Estimated by a model fitted to DFT

1. Sc5Si3(0001) (P6_3/mcm) with a Rh(111) (Fm-3m) overlayer: estimated r2SCAN+rVV10 work of separation W_sep 4.3 J m⁻²
2. NbSb2(10-1) (C2/m) with a Ru(0001) (P6_3/mmc) overlayer: estimated r2SCAN+rVV10 work of separation W_sep 2.7 J m⁻²
3. RbLuO2(10-14) (R-3m) with a RbHoSe2(10-14) (R-3m) overlayer: estimated r2SCAN+rVV10 work of separation W_sep 0.7 J m⁻²
4. SrCN2(11-20) (R-3m) with a LaZn5(11-21) (P6/mmm) overlayer: estimated r2SCAN+rVV10 (remark: this method failed a lab check: work of separation) work of separation W_sep 0.9 J m⁻²
5. YSi(111) (Cmcm) with an In(001) (I4/mmm) overlayer: estimated r2SCAN+rVV10 work of separation W_sep 1.4 J m⁻²
6. SrBi2Ta2O9(100) (Cmc2_1) with a SrMoO4(001) (I4_1/a) overlayer: estimated r2SCAN+rVV10 work of separation W_sep 1.1 J m⁻²
7. P42/mnm SnO2(100) on P-3m1 CaCd2Sb2(0001): estimated r2SCAN+rVV10 work of separation W_sep 0.7 J m⁻²
8. CsN3(100) (I4/mcm) with a NaHoS2(0001) (R-3m) overlayer: estimated r2SCAN+rVV10 work of separation W_sep 0.5 J m⁻²
9. NbB(001) (Cmcm) with an Ag2F(10-10) (P-3m1) overlayer: estimated r2SCAN+rVV10 work of separation W_sep 2.9 J m⁻²
10. HfSe3(001) (P2_1/m) with a Pt5Se4(001) (P2_1/c) overlayer: estimated r2SCAN+rVV10 (remark: this method failed a lab check: work of separation) work of separation W_sep 0.6 J m⁻²
11. MnPd(110) (P4/mmm) with a Zr3Te(101) (I-4) overlayer: estimated r2SCAN+rVV10 work of separation W_sep 2.9 J m⁻²
12. CoPt(001) (P4/mmm) with a Ga(001) (Cmce) overlayer: estimated r2SCAN+rVV10 work of separation W_sep 3.9 J m⁻²
13. RbTbS2(0001) (R-3m) with a CuAlO2(01-12) (R-3m) overlayer: estimated r2SCAN+rVV10 work of separation W_sep 0.3 J m⁻²
14. CuAu(101) on TiO2-ended BaTiO3(001) (cubic perovskite structure): estimated r2SCAN+rVV10 (remark: this method failed a lab check: a work of adhesion's change between two substrates) work of separation W_sep 1.2 J m⁻²
15. Pd(100) (Fm-3m) with a VB2(10-12) (P6/mmm) overlayer: estimated r2SCAN+rVV10 work of separation W_sep 4.5 J m⁻²
16. AgMg(110) on V2O5(001) (shcherbinaite structure): estimated r2SCAN+rVV10 (remark: this method failed a lab check: a work of adhesion's change between two substrates) work of separation W_sep 2 J m⁻²